Estimated by a model fitted to DFT

formula	functional	remark	result
cubic SrMg (100) on trigonal SiTe2 (01-11)	ML-r2SCAN+rVV10	-	work of separation per unit area 2.28 J m⁻²
Fm-3m Al(111) on P4/mmm TiAl(001)	ML-r2SCAN+rVV10	-	work of separation per unit area 4.06 J m⁻²
tetragonal CoGa3 (111) on hexagonal BN (0001)	ML-r2SCAN+rVV10	this method failed a lab check: work of separation	work of separation per unit area 0.35 J m⁻²
cubic Cs2TeBr6 (111) on cubic BaF2 (111)	ML-r2SCAN+rVV10	-	work of separation per unit area 0.28 J m⁻²
I4/m Nb5Te4(110) on Immm K2PtS2(001)	ML-r2SCAN+rVV10	this method failed a lab check: work of separation	work of separation per unit area 0.31 J m⁻²
P-3m1 SnSe2(0001) on Fddd Sc2Se3(001)	ML-r2SCAN+rVV10	-	work of separation per unit area 0.32 J m⁻²
hexagonal Nb3S4 (10-10) on monoclinic GdNbO4 (110)	ML-r2SCAN+rVV10	this method failed a lab check: work of separation	work of separation per unit area 1.58 J m⁻²
Im-3m Fe(110) on P4/nmm Ba2OTe(001)	ML-r2SCAN+rVV10	this method failed a lab check: work of separation	work of separation per unit area 0.76 J m⁻²
Ir (111)/Mo2N (100) interface	ML-r2SCAN+rVV10	this method has passed no lab check, and failed one on pairs that react	interface separation energy 4.23 J m⁻²
tetragonal Co2B (101) on cubic AuZn (100)	ML-r2SCAN+rVV10	-	work of separation per unit area 3.5 J m⁻²
cubic Mo3Ga (111) on hexagonal Cd (10-11)	ML-r2SCAN+rVV10	-	work of separation per unit area 2.83 J m⁻²
orthorhombic HfGe2 (010) on orthorhombic Cu2HgSiS4 (010)	ML-r2SCAN+rVV10	this method failed a lab check: work of separation	work of separation per unit area 1.26 J m⁻²
cubic PrPt2 (111) on hexagonal La10Si8O3 (10-10)	ML-r2SCAN+rVV10	-	work of separation per unit area 2.61 J m⁻²
tetragonal CdGeAs2 (110) on orthorhombic BeAl2O4 (100)	ML-r2SCAN+rVV10	-	work of separation per unit area 1.36 J m⁻²
Tl (0001)/MgF2 (100) interface	ML-r2SCAN+rVV10	this method failed a lab check: a work of adhesion's change between two substrates	interface separation energy 0.29 J m⁻²
cubic YPt3 (100) on orthorhombic CsPbBr3 (010)	ML-r2SCAN+rVV10	this method failed a lab check: work of separation	work of separation per unit area 1.38 J m⁻²